Machine-learning estimates, not calculations

{"compound": "P4/mbm Hf3Si2(110) on Ama2 Sr2SnS4(010)", "method": "ML-predicted r²SCAN+rVV10", "remark": "this method failed a lab check: work of separation", "work of separation W_sep [J m⁻²]": 3.01}
{"compound": "Hf3Si2(100) on a CuSe2(010) substrate", "method": "ML-predicted r²SCAN+rVV10", "work of separation W_sep [J m⁻²]": 3.68}
{"compound": "P63/mmc MoTe2(0001) on P-3m1 Pr2O2S(0001)", "method": "ML-predicted r²SCAN+rVV10", "work of separation W_sep [J m⁻²]": 0.34}
{"compound": "Pm-3m YMg(110) on Fm-3m Pd(110)", "method": "ML-predicted r²SCAN+rVV10", "work of separation W_sep [J m⁻²]": 4.54}
{"compound": "BaAg2(011) on a PbSe(100) substrate", "method": "ML-predicted r²SCAN+rVV10", "remark": "this method failed a lab check: work of separation", "work of separation W_sep [J m⁻²]": 0.82}
{"compound": "Si(110) on a WS2(0001) substrate", "method": "ML-predicted r²SCAN+rVV10", "work of separation W_sep [J m⁻²]": 0.34}
{"compound": "SrIn2P2(10-10) on a SnSe(100) [Pnma] substrate", "method": "ML-predicted r²SCAN+rVV10", "work of separation W_sep [J m⁻²]": 0.43}
{"compound": "TiAl-terminated Ti3AlC(111) covered by Pt(001)", "method": "ML-predicted r²SCAN+rVV10", "remark": "this method has passed no lab check, and failed one on pairs that react", "work of separation W_sep [J m⁻²]": 6.03}
{"compound": "V3Sn(111) on a 4H SiC(10-10) substrate", "method": "ML-predicted r²SCAN+rVV10", "remark": "this method failed a lab check: work of separation", "work of separation W_sep [J m⁻²]": 3.75}
{"compound": "V(100) on a TaIr3(100) substrate", "method": "ML-predicted r²SCAN+rVV10", "work of separation W_sep [J m⁻²]": 6.02}
{"compound": "hexagonal CdS(11-20) on a NaBr(110) substrate", "method": "ML-predicted r²SCAN+rVV10", "work of separation W_sep [J m⁻²]": 0.35}
{"compound": "c-BN(100) on a Sr2GeSe4(010) substrate", "method": "ML-predicted r²SCAN+rVV10", "work of separation W_sep [J m⁻²]": 1.05}
{"compound": "LaRh(010) on a SrNbO3(010) substrate", "method": "ML-predicted r²SCAN+rVV10", "work of separation W_sep [J m⁻²]": 2.83}
{"compound": "NiS(02-21) on a Sn2S3(001) substrate", "method": "ML-predicted r²SCAN+rVV10", "remark": "this method failed a lab check: work of separation", "work of separation W_sep [J m⁻²]": 0.52}
{"compound": "Pd4S(110) on a NbPd3(112) substrate", "method": "ML-predicted r²SCAN+rVV10", "work of separation W_sep [J m⁻²]": 4.05}
{"compound": "NbIr(101) on a TiSi2(111) [Fddd] substrate", "method": "ML-predicted r²SCAN+rVV10", "work of separation W_sep [J m⁻²]": 3.74}
{"compound": "B13C2(01-12) on a bcc W(110) substrate", "method": "ML-predicted r²SCAN+rVV10", "work of separation W_sep [J m⁻²]": 5.26}
{"compound": "TiSi2(010) [Fddd] on a CsBr(110) substrate", "method": "ML-predicted r²SCAN+rVV10", "remark": "this method failed a lab check: work of separation", "work of separation W_sep [J m⁻²]": 0.49}
{"compound": "Pb(100) on a HfB12(100) substrate", "method": "ML-predicted r²SCAN+rVV10", "work of separation W_sep [J m⁻²]": 1.75}
{"compound": "IrF3(10-14) on a BaTiF6(01-12) substrate", "method": "ML-predicted r²SCAN+rVV10", "work of separation W_sep [J m⁻²]": 2.02}
{"compound": "HfSi(110) on an InF3(10-14) substrate", "method": "ML-predicted r²SCAN+rVV10", "remark": "this method failed a lab check: work of separation", "work of separation W_sep [J m⁻²]": 2.06}
{"compound": "Rh2O3(010) on a Gd3NbO7(100) substrate", "method": "ML-predicted r²SCAN+rVV10", "work of separation W_sep [J m⁻²]": 1.98}
{"compound": "Ta2GaC(0001) on a Nb3Sn(110) substrate", "method": "ML-predicted r²SCAN+rVV10", "work of separation W_sep [J m⁻²]": 4.6}
{"compound": "FeAl6(100) on a CdCN2(01-12) substrate", "method": "ML-predicted r²SCAN+rVV10", "remark": "this method failed a lab check: work of separation", "work of separation W_sep [J m⁻²]": 1.24}